Machine-learning estimates, not calculations

At the ML-predicted HSE06 level, W on Zr's site next to interstitial Cu in monoclinic ZrO2 (remark: shallow levels aren't counted) shows a +4/+3 thermodynamic level (from VBM) of 1.79 eV. At the ML-HSE06 level, the Sc-on-Ti substitution in the first coordination shell of As on the O sublattice in tetragonal SrTiO3 (remark: shallow levels aren't counted) shows a location of ε(+6/+4) above the valence band edge of 0.85 eV. According to ML-HSE06, the S_O substitutional defect immediately neighbouring Li at a site normally held by Si in α-quartz SiO2 (remark: shallow levels aren't counted) has a transition level above valence band (-1/-3) of 5.47 eV. According to ML-HSE06, Mn on Al's site next to Si on Al's site in wurtzite AlN (remark: shallow levels aren't counted) has a transition level above valence band (+2/+1) of 0.78 eV. According to estimated HSE06, the Ag_Zr substitutional defect next to W on the Hf sublattice in HfZrO4 in Pc (an ordered alloy) (remark: shallow levels aren't counted) has a -5/-6 charge-state transition energy above the VBM of 5.38 eV. According to ML-HSE06, As on O's site next to a vacancy of O in monoclinic HfO2 (remark: shallow levels aren't counted) has a E(+7/+5) − E_VBM of 1.14 eV. According to estimated HSE06, a Cd_La substitution next to N on the O site in A-La2O3 (remark: shallow levels aren't counted) has a (+3/+2) level measured from the valence band maximum of 1.96 eV. At the ML-estimated HSE06 level, the N_O-Si_Sn pair in rutile SnO2 (remark: shallow levels aren't counted) shows a transition level above valence band (0/-1) of 2.73 eV. At the surrogate HSE06 level, a N atom occupying an O site paired with a N atom at an interstitial site in β-Ga2O3 in C2/m (remark: shallow levels aren't counted) shows a transition level for +1/0 relative to the VBM of 2.12 eV. According to ML-predicted HSE06, Ba at a site normally held by C adjacent to one Si atom in place of a host C atom in diamond (remark: shallow levels aren't counted) has a -1/-2 ionization level above the VBM of 4.51 eV. According to ML-predicted HSE06, an extra, interstitial Cu atom beside Ca in place of one Si atom in diamond cubic Si in Fd-3m (remark: shallow levels aren't counted) has a position of the +1/0 level above the VBM of 0.42 eV. According to surrogate HSE06, Ta at an Al site paired with a Zn atom occupying an Al site in alpha-Al2O3 in R-3c (remark: shallow levels aren't counted) has a thermodynamic charge transition level (0/-1) from the valence band of 6.39 eV. At the ML-predicted HSE06 level, the As_N-Mo_Ga complex in wurtzite GaN (remark: shallow levels aren't counted) shows a transition level for +1/0 relative to the VBM of 2.48 eV. At the estimated HSE06 level, one O atom in place of a host As atom and one Be atom in place of a host B atom on neighbouring sites in cubic BAs (remark: shallow levels aren't counted) shows a ε(0/-1) − E_V of 1.25 eV. According to ML-HSE06, Nb on Mg's site next to interstitial Cl in rock-salt MgO (remark: shallow levels aren't counted) has a transition level above valence band (+2/+1) of 3.39 eV. At the surrogate HSE06 level, an extra O atom between lattice sites adjacent to O occupying one Ge site in Ge-I (remark: shallow levels aren't counted) shows a location of ε(+2/+1) above the valence band edge of 0.11 eV.